Surrogate-model predictions

ML-predicted r²SCAN+rVV10 predicts that ZrGe (001) (Pnma) on a Li₂S (111) (Fm-3m) substrate (remark: this method failed a lab check: work of separation) has an interface separation energy of 1.02 J m-2.

ML-predicted r²SCAN+rVV10 predicts that Fm-3m NiO(100) on Fm-3m GeTe(100) has an interface separation energy of 0.76 J m-2.

ML-predicted r²SCAN+rVV10 gives F-43m GaSb(110) on I-42m Cu2CdGeTe4(110) an interface separation energy of 0.74 J m-2.

ML-predicted r²SCAN+rVV10 gives Pm-3m NdHg(110) on P6/mmm LaCu2(10-11) an interface separation energy of 1.93 J m-2.

ML-predicted r²SCAN+rVV10 predicts that CoGa (110) (Pm-3m) on an Ir₃Si (110) (I4/mcm) substrate has an interface separation energy of 4.29 J m-2.

ML-predicted r²SCAN+rVV10 predicts that VB (010) (Cmcm) on a Zr₂Si (001) (I4/mcm) substrate has an interface separation energy of 4.89 J m-2.

ML-predicted r²SCAN+rVV10 predicts that ScCl₃ (0001) (R-3) on a Li₂CeP₂ (0001) (P-3m1) substrate has an interface separation energy of 0.24 J m-2.

ML-predicted r²SCAN+rVV10 predicts that P21/m Pt6Si5(001) on Pmc21 AlGaN2(010) [wurtzite (10-10)] (remark: this method failed a lab check: work of separation) has an interface separation energy of 2.18 J m-2.

ML-predicted r²SCAN+rVV10 gives VIr₃ (100) (Pm-3m) on a NbN (10-12) (P-6m2) substrate an interface separation energy of 5.05 J m-2.

ML-predicted r²SCAN+rVV10 gives ZrNi₃ (0001) (P6₃/mmc) on a Cu₂CdSiTe₄ (001) (I-42m) substrate (remark: this method failed a lab check: work of separation) an interface separation energy of 1.73 J m-2.

ML-predicted r²SCAN+rVV10 gives the La (111)/NaF (001) (rock salt structure) interface (remark: this method failed a lab check: a work of adhesion's change between two substrates) a work of interfacial separation per unit area of 0.5 J m-2.

ML-predicted r²SCAN+rVV10 gives NbIr (100) (P4/mmm) on a Ba₂Nb₅O₉ (001) (P4/mmm) substrate an interface separation energy of 2.62 J m-2.

ML-predicted r²SCAN+rVV10 predicts that Pt₂Ge (10-10) (P-62m) on a Sr₂SnS₄ (100) (Ama2) substrate (remark: this method failed a lab check: work of separation) has an interface separation energy of 0.82 J m-2.

ML-predicted r²SCAN+rVV10 gives Nb₅Se₄ (110) (I4/m) on a FePt (100) (P4/mmm) substrate an interface separation energy of 2.37 J m-2.

ML-predicted r²SCAN+rVV10 gives Pnma TiSi(001) on R-3m YOF(0001) (remark: this method failed a lab check: work of separation) an interface separation energy of 0.93 J m-2.

ML-predicted r²SCAN+rVV10 predicts that Ta₂Ni (110) (I4/mcm) on a Ti₃Al (0001) (P6₃/mmc) substrate has an interface separation energy of 5 J m-2.

ML-predicted r²SCAN+rVV10 gives Li (110) (Im-3m) on a ScVO₄ (110) (I4₁/amd) substrate (remark: this method failed a lab check: work of separation) an interface separation energy of 1.7 J m-2.

ML-predicted r²SCAN+rVV10 gives HfTe₃ (001) (P2₁/m) on a TiAl (001) (P4/mmm) substrate an interface separation energy of 2.92 J m-2.

ML-predicted r²SCAN+rVV10 gives Zr₅Si₃ (0001) (P6₃/mcm) on a Bi₄O₇ (010) (P-1) substrate (remark: this method failed a lab check: work of separation) an interface separation energy of 5.15 J m-2.

ML-predicted r²SCAN+rVV10 gives LaCuO₃ (10-14) (R-3c) on a K₂Se (110) (Fm-3m) substrate (remark: this method failed a lab check: work of separation) an interface separation energy of 1.01 J m-2.

ML-predicted r²SCAN+rVV10 gives Pm-3m YZn(110) on Ama2 Sr2SnS4(010) (remark: this method failed a lab check: work of separation) an interface separation energy of 1.08 J m-2.

ML-predicted r²SCAN+rVV10 predicts that Pm-3m NdHg(100) on P-3m1 HfS2(0001) (remark: this method failed a lab check: work of separation) has an interface separation energy of 2.07 J m-2.

ML-predicted r²SCAN+rVV10 predicts that Sc₃InN (110) (Pm-3m) on a KNdTe₂ (10-14) (R-3m) substrate (remark: this method failed a lab check: work of separation) has an interface separation energy of 1.03 J m-2.

ML-predicted r²SCAN+rVV10 predicts that the CuAu (101)/NaCl (001) (rock salt structure) interface (remark: this method failed a lab check: a work of adhesion's change between two substrates) has a work of interfacial separation per unit area of 0.44 J m-2.

ML-predicted r²SCAN+rVV10 gives CoPt (100) (P4/mmm) on a CuBSe₂ (101) (I-42d) substrate (remark: this method failed a lab check: work of separation) an interface separation energy of 2.18 J m-2.

ML-predicted r²SCAN+rVV10 gives Rh₂P (100) (Fm-3m) on a Co₂FeAl (110) (Fm-3m) substrate an interface separation energy of 4.66 J m-2.

ML-predicted r²SCAN+rVV10 predicts that KHoS₂ (0001) (R-3m) on a ZnAl₂S₄ (111) (Fd-3m) substrate has an interface separation energy of 0.96 J m-2.

ML-predicted r²SCAN+rVV10 predicts that Mo (100) (Im-3m) on a BaS (100) (Fm-3m) substrate (remark: this method failed a lab check: work of separation) has an interface separation energy of 1.4 J m-2.

ML-predicted r²SCAN+rVV10 predicts that Zr₂Si (101) (I4/mcm) on an AgGaS₂ (110) (I-42d) substrate (remark: this method failed a lab check: work of separation) has an interface separation energy of 2.26 J m-2.

ML-predicted r²SCAN+rVV10 gives the Pd (001)/C (111) (diamond structure) interface (remark: this method failed its lab check) a work of interfacial separation per unit area of 2.19 J m-2.

ML-predicted r²SCAN+rVV10 predicts that Cmcm InI(111) on I-42d MgGeP2(110) has an interface separation energy of 0.66 J m-2.

ML-predicted r²SCAN+rVV10 predicts that the Ti (0001)/YAlO₃ (010) (orthorhombic perovskite structure) interface (remark: this method failed a lab check: a work of adhesion's change between two substrates) has a work of interfacial separation per unit area of 3.45 J m-2.